Surrogate-model predictions

surrogate HSE06 predicts that a complex of the Fe_i defect and a single Ag atom replacing B at nearest-neighbour separation in hexagonal BN (remark: shallow levels aren't counted) has a ε(+1/0) measured down from the conduction band edge of 3.92 eV. estimated r2SCAN predicts that Mn on the Al site paired with a Al vacancy carrying total charge +1 in Al2O3 (R-3c) (corundum) has a rate-limiting migration barrier of 2.82 eV. ML-predicted r2SCAN gives As(Zn) diffusing via V(Zn) in charge state +1 in ZnO (wurtzite) a rate-limiting migration barrier of 2.08 eV. estimated HSE06 predicts that an extra N atom between lattice sites and the Cu interstitial on neighbouring sites in monoclinic HfO2 (remark: shallow levels aren't counted) has a location of ε(+5/+4) above the valence band edge of 0.53 eV.